Task: estimate the ML-HSE06 + SOC result for the In$_{0.0625}$Al$_{0.5}$Ga$_{0.4375}$As$_{0.1875}$Sb$_{0.8125}$–GaSb heterointerface, (001) orientation, at the in-plane lattice constant of GaSb (remark: this method failed a lab check).
Answer: ΔE$_{c}$ (second layer relative to the first layer) -0.25 eV

Task: estimate the ML-HSE06 + SOC result for In0.375Al0.625P/Al0.1875Ga0.8125As on InAs(001) (remark: this method failed a lab check).
Answer: ΔE$_{c}$ (second layer relative to the first layer) -0.29 eV

Task: estimate the ML-HSE06 + SOC result for In0.1875Al0.125Ga0.6875As/In0.9375Al0.0625As0.6875Sb0.3125 on In0.375Ga0.625P(001) (remark: this method failed a lab check).
Answer: ΔE$_{c}$ (second layer relative to the first layer) -0.47 eV

Task: estimate the ML-HSE06 + SOC result for In0.75Al0.25As/CdS on InP(001) (remark: this method failed a lab check).
Answer: ΔE$_{c}$ (second layer relative to the first layer) -0.14 eV

Q: What does ML-HSE06 + SOC give for the In$_{0.375}$Ga$_{0.625}$As$_{0.8125}$Sb$_{0.1875}$–In$_{0.0625}$Ga$_{0.9375}$As$_{0.5625}$Sb$_{0.4375}$ heterointerface, (001) orientation, at the in-plane lattice constant of InP (remark: this method failed a lab check)?
A: The ΔE$_{c}$ (second layer relative to the first layer) is 0.31 eV.

Q: What does ML-HSE06 + SOC give for the InSb$_{0.0625}$As$_{0.9375}$–AlSb$_{0.875}$As$_{0.125}$ heterointerface, (110) orientation, at the in-plane lattice constant of In$_{0.625}$Ga$_{0.375}$As$_{0.4375}$P$_{0.5625}$ (remark: this method failed a lab check)?
A: The ΔE$_{c}$ (second layer relative to the first layer) is 0.70 eV.

Q: What does ML-HSE06 + SOC give for Al0.6875Ga0.3125As0.75P0.25/In0.625Ga0.375As0.5P0.5 on In0.5625Al0.4375P(110) (remark: this method failed a lab check)?
A: The ΔE$_{c}$ (second layer relative to the first layer) is -0.41 eV.

Task: estimate the ML-HSE06 + SOC result for In0.6875Ga0.3125As0.8125P0.1875/ZnSe0.9375Te0.0625 on GaAs(001) (remark: this method failed a lab check).
Answer: ΔE$_{c}$ (second layer relative to the first layer) 0.58 eV

Q: What does ML-HSE06 + SOC give for the Ge–Al$_{0.4375}$Ga$_{0.5625}$As$_{0.4375}$Sb$_{0.5625}$ heterointerface, (001) orientation, at the in-plane lattice constant of InP (remark: this method failed a lab check)?
A: The ΔE$_{c}$ (second layer relative to the first layer) is 0.70 eV.

Task: estimate the ML-HSE06 + SOC result for the Si–Ge$_{0.03125}$Si$_{0.96875}$ heterointerface, (110) orientation, at the in-plane lattice constant of Ge (remark: this method failed a lab check).
Answer: ΔE$_{c}$ (second layer relative to the first layer) 0.01 eV

Task: estimate the ML-HSE06 + SOC result for the Ge$_{0.9375}$Si$_{0.0625}$–Ge$_{0.28125}$Si$_{0.71875}$ heterointerface, (001) orientation, at the in-plane lattice constant of Si$_{0.25}$Ge$_{0.75}$ (remark: this method failed a lab check).
Answer: ΔE$_{c}$ (second layer relative to the first layer) -0.52 eV

Q: What does ML-HSE06 + SOC give for the Al$_{0.125}$In$_{0.875}$P–Ga$_{0.5625}$In$_{0.4375}$As heterointerface, (001) orientation, at the in-plane lattice constant of In$_{0.75}$Ga$_{0.25}$P (remark: this method failed a lab check)?
A: The ΔE$_{c}$ (second layer relative to the first layer) is -0.41 eV.

Task: estimate the ML-HSE06 + SOC result for the Ga$_{0.3125}$Al$_{0.6875}$P–In$_{0.125}$Ga$_{0.875}$As$_{0.5625}$P$_{0.4375}$ heterointerface, (001) orientation, at the in-plane lattice constant of AlAs$_{0.625}$P$_{0.375}$ (remark: this method failed a lab check).
Answer: ΔE$_{c}$ (second layer relative to the first layer) 0.34 eV

Task: estimate the ML-HSE06 + SOC result for the In$_{0.5625}$Al$_{0.125}$Ga$_{0.3125}$As–Al$_{0.5}$Ga$_{0.5}$As$_{0.75}$Sb$_{0.25}$ heterointerface, (001) orientation, at the in-plane lattice constant of GaAs (remark: this method failed a lab check).
Answer: ΔE$_{c}$ (second layer relative to the first layer) 0.64 eV

Q: What does ML-HSE06 + SOC give for ZnO/Al0.375Ga0.625N on GaN(0001) (remark: this method failed a lab check)?
A: The ΔE$_{c}$ (second layer relative to the first layer) is 0.80 eV.

Task: estimate the ML-HSE06 + SOC result for the Ge$_{0.90625}$Si$_{0.09375}$–Zn$_{0.625}$Cd$_{0.375}$S$_{0.375}$Se$_{0.625}$ heterointerface, (001) orientation, at the in-plane lattice constant of GaSb (remark: this method failed a lab check).
Answer: ΔE$_{c}$ (second layer relative to the first layer) 0.32 eV